Surrogate-model predictions

Q: What does estimated r2SCAN+rVV10 give for the BaNbO₃(110)/Ag₃PO₄(110) interface (remark: this method failed a lab check: work of separation)?
A: The work of interfacial separation is 2.1 J/m^2.

Q: What does estimated r2SCAN+rVV10 give for the hexagonal La(0001)/Ca₃SiO(100) interface (remark: this method failed a lab check: work of separation)?
A: The work of interfacial separation is 1.1 J/m^2.

Q: What does estimated r2SCAN+rVV10 give for the CrO₂(101)/PrBr₃(101̄0) interface (remark: this method failed a lab check: work of separation)?
A: The work of interfacial separation is 0.6 J/m^2.

Q: What does estimated r2SCAN+rVV10 give for the La₄Ti₃O₁₂(0001)/CaMg₂Sb₂(0001) interface?
A: The work of interfacial separation is 1.2 J/m^2.

Task: estimate the estimated r2SCAN+rVV10 result for the PbTi₃O₇(101)/CeO₂(111) interface.
Answer: work of interfacial separation 1.2 J/m^2

Q: What does estimated r2SCAN+rVV10 give for the Al(100)/Os(0001) interface?
A: The work of interfacial separation is 4.4 J/m^2.

Task: estimate the estimated r2SCAN+rVV10 result for the V₂C(110)/Ca₂Ge(001) interface (remark: this method failed a lab check: work of separation).
Answer: work of interfacial separation 2.4 J/m^2

Q: What does estimated r2SCAN+rVV10 give for Pnma IrSi(101) on I4122 CdAs2(100) (remark: this method failed a lab check: work of separation)?
A: The work of interfacial separation is 1.4 J/m^2.

Q: What does estimated r2SCAN+rVV10 give for Tl(0001) on BN(0001) (layered boron nitride structure) (remark: this method failed its lab check)?
A: The work of separation (WoS) is 0.4 J/m^2.

Task: estimate the estimated r2SCAN+rVV10 result for the Na₂Te(110)/Ba₂PbO₄(001) interface.
Answer: work of interfacial separation 0.5 J/m^2

Task: estimate the estimated r2SCAN+rVV10 result for the Sr₂NI(112̄0)/Ge(111) interface.
Answer: work of interfacial separation 1.2 J/m^2

Task: estimate the estimated r2SCAN+rVV10 result for the Pb₃O₄(110)/KHoS₂(0001) interface.
Answer: work of interfacial separation 0.5 J/m^2

Q: What does estimated r2SCAN+rVV10 give for the Mo₃Ga(110)/Ir₂P(110) interface?
A: The work of interfacial separation is 4.8 J/m^2.

Q: What does estimated r2SCAN+rVV10 give for the Ta₄N₅(001)/Pd₂Ge(101̄0) interface?
A: The work of interfacial separation is 2.3 J/m^2.

Task: estimate the estimated r2SCAN+rVV10 result for the hexagonal Co(0001)/NdZn(111) interface.
Answer: work of interfacial separation 3.1 J/m^2

Task: estimate the estimated r2SCAN+rVV10 result for the interface between Li(110) and MgWO₄(1̄11) (wolframite structure) (remark: this method failed a lab check: a work of adhesion's change between two substrates).
Answer: work of separation (WoS) 1.7 J/m^2

Q: What does estimated r2SCAN+rVV10 give for the YGe(111)/Ca₂Ge(100) interface (remark: this method failed a lab check: work of separation)?
A: The work of interfacial separation is 1 J/m^2.

Task: estimate the estimated r2SCAN+rVV10 result for the CoGa(110)/BeF₂(101̄0) interface (remark: this method failed a lab check: work of separation).
Answer: work of interfacial separation 0.4 J/m^2

Q: What does estimated r2SCAN+rVV10 give for the FeAs₂(101)/PrOI(001) interface?
A: The work of interfacial separation is 0.3 J/m^2.

Task: estimate the estimated r2SCAN+rVV10 result for the hexagonal NbN(101̄1)/NiGe(001) interface.
Answer: work of interfacial separation 3 J/m^2

Task: estimate the estimated r2SCAN+rVV10 result for the NbIr(101)/cubic CdSe(111)A interface (remark: this method failed a lab check: work of separation).
Answer: work of interfacial separation 1.8 J/m^2

Task: estimate the estimated r2SCAN+rVV10 result for P6422 TaSi2(0001) on P-3m1 MgO2H2(0001) (remark: this method failed a lab check: work of separation).
Answer: work of interfacial separation 0.5 J/m^2

Task: estimate the estimated r2SCAN+rVV10 result for the Hf₅Ge₃(101̄0)/Cs₂O(101̄4) interface (remark: this method failed a lab check: work of separation).
Answer: work of interfacial separation 1.9 J/m^2

Task: estimate the estimated r2SCAN+rVV10 result for Pnma ZrGe(001) on Pm-3n Mo3Si(111).
Answer: work of interfacial separation 3.5 J/m^2